Machine-learning estimates for real and hypothetical materials

KPt4Ge4 (space group I422) by ML-DFT (r2SCAN) -> bulk modulus B0 114 GPa
Lu2MgTiO6 (space group P2_1/c) by ML-r2SCAN+rVV10 -> bulk modulus B0 189 GPa